Formula  Theory  Remark  Elastic modulus (E) [GPa]
glassy C₀.₆Ni₀.₄  ML-DFT-r2SCAN  a learned potential made the glass; the modulus is about 15% above a fully relaxed glass's  143
amorphous Hf68Al24Ta8 oxide  ML-r2SCAN+rVV10  a learned potential made the glass  149
glassy Al₀.₄₁W₀.₄Ba₀.₁₉O₂.₀₀₅  ML-r2SCAN+rVV10  a learned potential made the glass  48.6
glassy Si₀.₆₉B₀.₁₄Hf₀.₀₉Ba₀.₀₈O₁.₈₅  ML-r2SCAN+rVV10  a learned potential made the glass  57
amorphous Si35Ge12S41Ga12  ML-r2SCAN+rVV10  a learned potential made the glass  51.0
amorphous Si64Co36 at 2.389 g/cm³  ML-r2SCAN+rVV10  a learned potential made the glass  163
glassy Si₀.₄₃Y₀.₃Zr₀.₂B₀.₀₇O₁.₈₁₅  ML-r2SCAN+rVV10  a learned potential made the glass  92
melt-quenched amorphous B₂₃Ni₆₅P₁₂  ML-DFT-r2SCAN  a learned potential made the glass; the modulus is about 15% above a fully relaxed glass's  142
glassy Nb₀.₇₃La₀.₁Ta₀.₀₉Si₀.₀₈O₂.₃₆  ML-r2SCAN+rVV10  a learned potential made the glass  68
melt-quenched amorphous B₁₁Co₁₁Zr₇₈  ML-DFT-r2SCAN  a learned potential made the glass; the modulus is about 15% above a fully relaxed glass's  76
glassy C–H (92 at.% C and 8 at.% H, 3.434 g/cm3)  ML-r2SCAN+rVV10  a learned potential made the glass  723
glassy Al₀.₈₇Y₀.₀₉Si₀.₀₄O₁.₅₂  ML-r2SCAN+rVV10  a learned potential made the glass  147
glassy H₆N₇O₄₆Si₄₁ (2.497 g/cm3)  ML-r2SCAN+rVV10  a learned potential made the glass  119
glassy Sn₀.₇₃Si₀.₁₆Zn₀.₁₁O₁.₈₉  ML-r2SCAN+rVV10  a learned potential made the glass  112
amorphous Co20Ga38B22Nb20  ML-DFT-r2SCAN  a learned potential made the glass; the modulus is about 15% above a fully relaxed glass's  148
amorphous Si52Pd48  ML-DFT-r2SCAN  a learned potential made the glass; the modulus is about 15% above a fully relaxed glass's  102
glassy C₀.₆₇Si₀.₂B₀.₁₃ (2.628 g/cm3)  ML-r2SCAN+rVV10  a learned potential made the glass  278
glassy Co₄₅Mg₃₁Te₂₄  ML-r2SCAN+rVV10  a learned potential made the glass  63
38ZrO2·28SiO2·21PbO·13TiO2 glass  ML-r2SCAN+rVV10  a learned potential made the glass  76
glassy La₀.₇₅Ba₀.₁₄Ge₀.₁₁O₁.₄₈₅  ML-r2SCAN+rVV10  a learned potential made the glass  68
amorphous Y50P50 oxynitride with 36% N  ML-r2SCAN+rVV10  a learned potential made the glass  105
glassy Si₀.₈₄Zr₀.₁₆OxNy (N/(N+O) = 0.34)  ML-r2SCAN+rVV10  a learned potential made the glass  121
amorphous Zr77Bi23 oxide  ML-r2SCAN+rVV10  a learned potential made the glass  111
amorphous Nb79H21 at 2.171 g/cm³  ML-r2SCAN+rVV10  a learned potential made the glass  125
amorphous Co66Ta34 oxide  ML-r2SCAN+rVV10  a learned potential made the glass  97
glassy Si₀.₈₄Mg₀.₁₆OxNy (N/(N+O) = 0.2)  ML-r2SCAN+rVV10  a learned potential made the glass  102
amorphous Si91Ba9 oxynitride with 49% N  ML-r2SCAN+rVV10  a learned potential made the glass  129
glassy Ga₃₆Sb₁₆Te₄₈  ML-r2SCAN+rVV10  a learned potential made the glass  32.8
amorphous Al80Pb20 oxide  ML-r2SCAN+rVV10  a learned potential made the glass  98
amorphous Sb28As12Ge5Te55  ML-r2SCAN+rVV10  a learned potential made the glass  21.3
glassy Pb₀.₆Si₀.₂₃Al₀.₁₇OxNy (N/(N+O) = 0.1)  ML-r2SCAN+rVV10  a learned potential made the glass  43.5
glassy Ge₀.₅₇Ca₀.₄₃O₁.₅₇  ML-r2SCAN+rVV10  a learned potential made the glass  69